Approximate values from a learned model for known or invented materials (not calculations).

According to ML-r2SCAN meta-GGA, amorphous Si78Al22 oxynitride with 5% N (remark: a learned potential made the glass) has a static dielectric constant of 4.56. According to ML-r2SCAN meta-GGA, an amorphous SiO2/HfO2 gate stack with 75% Al–25% Ga oxide dipole layer (remark: a learned potential made the glass; this method failed a lab check; the HfO2 is largely crystalline) has a threshold shift of 0.195 V.